cation-ordered rock-salt trilithium niobate, (100) surface plane
functional: ML-r2SCAN
ionization potential: 6.25 eV

Na4VO4(OH) (Pca2_1, No. 29), (010) surface plane
functional: ML-r2SCAN
ionization potential: 4.70 eV